InGaP (50% In)/InAlP (12.5% In) interface (substrate: Ge(110)) by ML-HSE06+SOC (remark: this method failed a lab check) -> barrier height for electrons going from the first layer to the second layer -0.22 eV
MgZnO (37.5% Mg)/InAlN (31.25% In) interface (substrate: MgO(10$\bar{1}$0)) by ML-HSE06+SOC (remark: this method failed a lab check) -> barrier height for electrons going from the first layer to the second layer -0.34 eV